# Surrogate-model predictions for possibly hypothetical materials (not calculations)

We ran ML-r2SCAN+rVV10 on non-crystalline Al$_{74}$Ge$_{8}$As$_{15}$Sb$_{3}$ (remark: a learned potential made the glass) and found that its E is 79 GPa. We ran ML-r2SCAN+rVV10 on amorphous Mg52B42Hf6 oxide (remark: a learned potential made the glass) and found that its E is 100 GPa. When amorphous W39Zr41N20 is calculated with ML-r2SCAN meta-GGA (remark: a learned potential made the glass; the modulus is about 15% above a fully relaxed glass's), the E is 162 GPa. We ran ML-r2SCAN+rVV10 on amorphous Ge48Hf35Al9Zr8 oxide (remark: a learned potential made the glass) and found that its E is 98 GPa. We ran ML-r2SCAN+rVV10 on amorphous Ta73Nb13Ti11La3 oxide (remark: a learned potential made the glass) and found that its E is 89 GPa. When Hf$_{0.69}$Ga$_{0.18}$Ti$_{0.13}$O$_{1.69}$N$_{0.147}$ glass is calculated with ML-r2SCAN+rVV10 (remark: a learned potential made the glass), the E is 145 GPa. We ran ML-r2SCAN+rVV10 on Si$_{59}$H$_{41}$ glass (at.%, 1.887 g/cm3) (remark: a learned potential made the glass) and found that its E is 58 GPa. We ran ML-r2SCAN+rVV10 on (Nb$_{2}$O$_{5}$)$_{0.382}$(SiO$_{2}$)$_{0.279}$(ZnO)$_{0.25}$(La$_{2}$O$_{3}$)$_{0.088}$ glass (remark: a learned potential made the glass) and found that its E is 74 GPa. We ran ML-r2SCAN+rVV10 on (HfO$_{2}$)$_{0.93}$(Nb$_{2}$O$_{5}$)$_{0.07}$ glass (remark: a learned potential made the glass) and found that its E is 142 GPa. We ran ML-r2SCAN meta-GGA on non-crystalline Fe$_{62}$B$_{11}$P$_{27}$ (remark: a learned potential made the glass; the modulus is about 15% above a fully relaxed glass's) and found that its E is 159 GPa. When non-crystalline Ga (3.044 g/cm3) is calculated with ML-r2SCAN+rVV10 (remark: a learned potential made the glass), the E is 129 GPa. When amorphous Hf69Ba18Al13 oxide is calculated with ML-r2SCAN+rVV10 (remark: a learned potential made the glass), the E is 110 GPa. We ran ML-r2SCAN+rVV10 on amorphous Ta59Sc41 oxide (remark: a learned potential made the glass) and found that its E is 109 GPa. We ran ML-r2SCAN+rVV10 on amorphous La58Sn24Si18 oxide (remark: a learned potential made the glass) and found that its E is 84 GPa. We ran ML-r2SCAN+rVV10 on (La$_{2}$O$_{3}$)$_{0.374}$(SiO$_{2}$)$_{0.331}$(TiO$_{2}$)$_{0.23}$(Y$_{2}$O$_{3}$)$_{0.065}$ glass (remark: a learned potential made the glass) and found that its E is 85 GPa. When non-crystalline Ni$_{50}$Cu$_{29}$Ca$_{13}$Ti$_{8}$ is calculated with ML-r2SCAN meta-GGA (remark: a learned potential made the glass; the modulus is about 15% above a fully relaxed glass's), the E is 80 GPa. When amorphous Ge25In22Se53 is calculated with ML-r2SCAN+rVV10 (remark: a learned potential made the glass), the E is 32.4 GPa. We ran ML-r2SCAN+rVV10 on amorphous Se55Ta33Ge9Bi3 oxide (remark: a learned potential made the glass) and found that its E is 57 GPa. When amorphous Si46Y25B19Ti10 oxide is calculated with ML-r2SCAN+rVV10 (remark: a learned potential made the glass), the E is 75 GPa. We ran ML-r2SCAN+rVV10 on (SnO$_{2}$)$_{0.78}$(MgO)$_{0.22}$ glass (remark: a learned potential made the glass) and found that its E is 129 GPa. When amorphous Si70Y30 oxynitride with 20% N is calculated with ML-r2SCAN+rVV10 (remark: a learned potential made the glass), the E is 104 GPa. We ran ML-r2SCAN+rVV10 on (In$_{2}$O$_{3}$)$_{0.399}$(SnO$_{2}$)$_{0.392}$(SiO$_{2}$)$_{0.21}$ glass (remark: a learned potential made the glass) and found that its E is 105 GPa. We ran ML-r2SCAN+rVV10 on (Ga$_{2}$O$_{3}$)$_{0.418}$(ZnO)$_{0.298}$(GeO$_{2}$)$_{0.284}$ glass (remark: a learned potential made the glass) and found that its E is 97 GPa. We ran ML-r2SCAN+rVV10 on Si$_{0.9}$Hf$_{0.1}$O$_{0.878}$N$_{0.748}$ glass (remark: a learned potential made the glass) and found that its E is 150 GPa.